Formula & Symmetry & Case & Theory & Remark & Result \\
\hline
tetragonal Bi$_{4}$Nd$_{2}$O$_{8}$Te & P4/mmm, tetragonal & (001) surface & ML-r2SCAN+rVV10 & 4f levels left out & ionization potential 5.25 eV \\
In$_{0.4375}$Ga$_{0.5625}$As$_{0.25}$P$_{0.75}$/AlSb, strained to GaAs (001) & - & - & ML-HSE06+SOC & this method failed a lab check & barrier height for holes going from In$_{0.4375}$Ga$_{0.5625}$As$_{0.25}$P$_{0.75}$ to AlSb -1.00 eV \\
bilayer PdPO & - & - & ML-r2SCAN+rVV10 & this method failed a lab check & work of separation W$_{sep}$ 0.441 J/m^2 \\
GaSb/In0.5625Al0.4375As0.1875Sb0.8125 on ZnTe(001) & - & - & ML-HSE06+SOC & this method failed a lab check & barrier height for holes going from GaSb to In$_{0.5625}$Al$_{0.4375}$As$_{0.1875}$Sb$_{0.8125}$ 0.13 eV \\
orthorhombic CoGeSr & Pnma, orthorhombic & (101) surface & ML-r2SCAN & - & E$_{surf}$ 0.58 J/m^2 \\
orthorhombic Mn$_{3}$N$_{4}$W & Pnn2, orthorhombic & - & ML-HSE06 & - & electronic part of the relative permittivity (ε$_{el}$) 7.06 \\
tetragonal AlCuSe$_{4}$Sn & I$\bar{4}$, tetragonal & (114) surface & ML-r2SCAN & - & ionization potential 5.52 eV \\
Mg2Al4ZrTiN8 & P1 & (011) surface & ML-r2SCAN & - & ionization potential 4.65 eV \\
non-crystalline Ge–Si–Sb–S (14 at.% Ge, 8 at.% Si, 20 at.% Sb and 58 at.% S) & - & - & ML-r2SCAN+D3 & a learned potential made the glass & estimated band gap excluding tail states 1.99 eV \\
film of cubic C(111) on Gd$_{2}$O$_{3}$(110), coincidence cell 2 & - & - & ML-r2SCAN+rVV10 with HSE06 band edges & 4f levels left out & barrier height for holes going from C to Gd$_{2}$O$_{3}$ 1.07 eV \\
AgNbO$_{3}$/YGaO$_{3}$, strained to PbTiO$_{3}$ (001) & - & - & an ML model of a dielectric-dependent hybrid+SOC & this method failed a lab check & barrier height for electrons going from AgNbO$_{3}$ to YGaO$_{3}$ 2.62 eV \\
Cr$_{2}$O$_{3}$(01$\bar{1}$2) covered by ThSe(100) & - & - & ML-r2SCAN+rVV10 & this method failed a lab check & W$_{sep}$ 1.87 J/m^2 \\
rhombohedral MgV$_{2}$ & R$\bar{3}$m, rhombohedral & (01$\bar{1}$2) surface & ML-r2SCAN & - & work function 3.69 eV \\
trigonal Cl$_{14}$IrNp$_{2}$ & P3$_{1}$, trigonal & - & ML-HSE06 & - & electronic part of the relative permittivity (ε$_{el}$) 3.72 \\
KNO$_{3}$(11$\bar{2}$0) covered by PrHg(110) & - & - & ML-r2SCAN+rVV10 & this method failed a lab check & W$_{sep}$ 1.82 J/m^2 \\
amorphous Sn51N22Ga14Zn13 oxide & - & - & ML-r2SCAN+rVV10 & a learned potential made the glass & formation energy per atom -1.73 eV atom⁻¹ \\